Au10Pt2Pd2Al [P4/mmm]
functional: ML-r²SCAN
Im ε_inter at ħω = 0.5 eV: 62

Al6Ga3Fe3Ni2Ge9 [P3m1]
functional: ML-r²SCAN
CIE 1976 lightness: 77